Formula, Space group, System, Method, Remark, Result
orthorhombic Co1 O7 Sc3, "Ama2, no. 40", -, ML-r²SCAN+U, without LO-TO splitting, highest zone-center phonon 750 cm⁻¹
trigonal Br9 Cd1 Mn2 Na3, "P-3m1, no. 164", -, ML-r²SCAN+U+rVV10, -, formation energy -1.40 eV per atom
tetragonal Pd9 Ta2 V1, "P4/mmm, no. 123", -, ML-r²SCAN, -, plasma frequency 2.31 eV
monoclinic Be2 Se3 Zn1, "Cc, no. 9", F on the Se site (F_Se), "an ML model of the study of a defect (r²SCAN, against HSE06's band edges, with one trapped carrier's self-interaction removed)", further charges may be stable, "defect's formation energy in mid-gap, under the growth that favours it 2.05 eV"
tetragonal Ba2 Cr2 H11 Rb1, "I4/mmm, no. 139", -, ML-r²SCAN, -, hole mass 28.8 m_e
orthorhombic ordered Hg0.25Mg0.75O, "Pmn21, no. 31", 300 K, ML-r²SCAN+rVV10, -, isotopically pure lattice thermal conductivity 9.1 W/(m K)
F-43m GaP(110) on Pmn21 Ag3PS4(100), -, -, ML-r²SCAN+rVV10, this method failed a lab check, work of separation 0.66 J/m²
MgCd4S5, I-4, "Ru on Cd's site, in the growth that favours it most", ML-r²SCAN+rVV10 with HSE06 band edges, further charges may be stable, formation energy with Fermi level in mid gap 1.89 eV
"amorphous Si-Te-As-Se (28 at.% Te, 18 at.% As and 15 at.% Se, balance Si)", -, -, ML-r²SCAN+rVV10, a learned potential made the glass, density 3.98 g/cm³
rhombohedral digallium tetraiodide, "R3c, no. 161", -, ML-HSE06, -, electronic permittivity 4.51
LiGdCu2As2, P-3m1, (0001) surface, ML-r²SCAN, -, work function 2.52 eV
rhombohedral Cu1 Pd1 Pt2, "R-3m, no. 166", "Pt_Pd–Pd_Pt double antisite, charge: 0", ML-r²SCAN, -, energy to exchange two nearby atoms 0.02 eV
hexagonal B4 Cd1 Ni6 Zn1, "P6422, no. 181", -, ML-r²SCAN, -, bulk modulus 209 GPa
monoclinic Cl5 Cs1 Er1 Na1, "C2/c, no. 15", -, ML-r²SCAN+rVV10, -, electron effective mass 1.44 electron masses
Ta2C(0001)–Co(0001) interface, -, -, ML-r²SCAN+rVV10, this method failed a lab check, work of separation 5.37 J/m²
"amorphous Te-Ge-Se-As (17 at.% Ge, 11 at.% Se and 9 at.% As, balance Te)", -, -, ML-r²SCAN with HSE06's shift, a learned potential made the glass; this method failed a lab check, estimated Tauc gap 0.71 eV